Machine-learning estimates, not calculations

With surrogate r2SCAN+rVV10, we obtain for a hexagonal Ti(10-11)/orthorhombic Bi2GeO5(110) junction (remark: this method failed a lab check: work of separation) an interface separation energy of 4.67 J m-2. With surrogate r2SCAN+rVV10, we obtain for TiAl(101) bonded to 4H-type SiC(10−10) (remark: this method failed its lab check) a work of interfacial separation per unit area of 3.25 J m-2. With surrogate r2SCAN+rVV10, we obtain for a rhombohedral Ga3PO7(11-20)/tetragonal OsAl2(001) junction an interface separation energy of 2.72 J m-2. Calculations on a cubic HoMg(100)/orthorhombic BaZnF4(110) junction with surrogate r2SCAN+rVV10 (remark: this method failed a lab check: work of separation) yield an interface separation energy of 2.78 J m-2. With surrogate r2SCAN+rVV10, we obtain for a TaN(10-10) (P-62m)/cubic LaPd3(111) junction an interface separation energy of 3.69 J m-2. With surrogate r2SCAN+rVV10, we obtain for Fd-3m HfMo2(100) on Cmc21 Ca3Ti2O7(100) (remark: this method failed a lab check: work of separation) an interface separation energy of 2.28 J m-2. With surrogate r2SCAN+rVV10, we obtain for an orthorhombic SrRuO3(100)/rhombohedral B6As(10-11) junction (remark: this method failed a lab check: work of separation) an interface separation energy of 2.26 J m-2. With surrogate r2SCAN+rVV10, we obtain for a cubic Rh(110)/tetragonal NbPd3(112) junction an interface separation energy of 4.35 J m-2. Calculations on Mo(110) bonded to Y2Si2O7(111) with surrogate r2SCAN+rVV10 (remark: this method failed a lab check: a work of adhesion's change between two substrates) yield a work of interfacial separation per unit area of 1.23 J m-2. With surrogate r2SCAN+rVV10, we obtain for a cubic Pt(100)/orthorhombic BaGeO3(001) junction (remark: this method failed a lab check: work of separation) an interface separation energy of 1.04 J m-2. With surrogate r2SCAN+rVV10, we obtain for an orthorhombic AgCuS(110)/rhombohedral Ba3Nb2O8(01-12) junction an interface separation energy of 0.72 J m-2. With surrogate r2SCAN+rVV10, we obtain for a hexagonal HfB2(0001)/tetragonal PtS(110) junction (remark: this method failed a lab check: work of separation) an interface separation energy of 4.13 J m-2. Calculations on P63/mmc SrAgP(10-10) on R-3m RbHoS2(10-14) with surrogate r2SCAN+rVV10 yield an interface separation energy of 0.7 J m-2. With surrogate r2SCAN+rVV10, we obtain for an orthorhombic ScGe2(010)/tetragonal W2B(211) junction an interface separation energy of 3.7 J m-2. With surrogate r2SCAN+rVV10, we obtain for a cubic CoSi2(111)/cubic Na2O(111) junction (remark: this method failed a lab check: work of separation) an interface separation energy of 1.18 J m-2. Calculations on R-3m PtCoO2(11-20) on P4/mmm CoPt(001) with surrogate r2SCAN+rVV10 yield an interface separation energy of 2.99 J m-2. With surrogate r2SCAN+rVV10, we obtain for a cubic SrTl(110)/tetragonal BaNb7O9(001) junction an interface separation energy of 1.09 J m-2. Calculations on an orthorhombic YGe3(001)/monoclinic Nb6C5(11-1) junction with surrogate r2SCAN+rVV10 yield an interface separation energy of 2.72 J m-2. Calculations on an orthorhombic Pd2B(110)/tetragonal RuO2(100) junction with surrogate r2SCAN+rVV10 yield an interface separation energy of 1.35 J m-2. Calculations on a tetragonal CuAu(101)/trigonal BaSb2O6(11-20) junction with surrogate r2SCAN+rVV10 (remark: this method failed a lab check: work of separation) yield an interface separation energy of 1.12 J m-2. Calculations on a cubic Pt(111)/cubic YRh2(110) junction with surrogate r2SCAN+rVV10 yield an interface separation energy of 4.2 J m-2. Calculations on a cubic Pt(111)/orthorhombic BaBr2(100) junction with surrogate r2SCAN+rVV10 (remark: this method failed a lab check: work of separation) yield an interface separation energy of 0.75 J m-2. With surrogate r2SCAN+rVV10, we obtain for F-43m GaSb(100) on I4/mcm SrS2(112) an interface separation energy of 0.67 J m-2. Calculations on a hexagonal ZnO(10-10)/rhombohedral RbLaO2(10-14) junction with surrogate r2SCAN+rVV10 yield an interface separation energy of 0.95 J m-2. Calculations on a trigonal SiTe2(10-10)/hexagonal Nb2GaC(0001) junction with surrogate r2SCAN+rVV10 yield an interface separation energy of 3.02 J m-2. With surrogate r2SCAN+rVV10, we obtain for a cubic CoSi(100)/orthorhombic CsCuO(100) junction (remark: this method failed a lab check: work of separation) an interface separation energy of 0.98 J m-2. With surrogate r2SCAN+rVV10, we obtain for Fd-3m Ti2C(111) on P63mc CdBr2(0001) (remark: this method failed a lab check: work of separation) an interface separation energy of 2.02 J m-2. Calculations on a cubic Ir2P(111)/monoclinic ZnV2O6(001) junction with surrogate r2SCAN+rVV10 (remark: this method failed a lab check: work of separation) yield an interface separation energy of 1.04 J m-2. With surrogate r2SCAN+rVV10, we obtain for a rhombohedral Zr3O(10-11)/hexagonal Zn(0001) junction an interface separation energy of 2.66 J m-2. Calculations on a hexagonal Ti3Al(0001)/monoclinic TaSb2(001) junction with surrogate r2SCAN+rVV10 yield an interface separation energy of 3.68 J m-2. Calculations on a hexagonal TiSe(10-10)/orthorhombic IrSi(101) junction with surrogate r2SCAN+rVV10 yield an interface separation energy of 1.7 J m-2. With surrogate r2SCAN+rVV10, we obtain for C2/m Ta2Te3(20-1) on P4/mbm Nb3B2(111) an interface separation energy of 1.59 J m-2.